# ML estimates for possibly hypothetical materials (not simulated directly)

Compound  Theory  Remark  Ideal work of separation [J/m²]
rhombohedral Ca2AsI(10-14) covered by trigonal tin disulfide (0001)  ML-r2SCAN+rVV10  this method failed a lab check  0.39
hexagonal tungsten carbide (11-20) covered by β-KBiS2(10-11)  ML-r2SCAN+rVV10  this method failed a lab check  1.77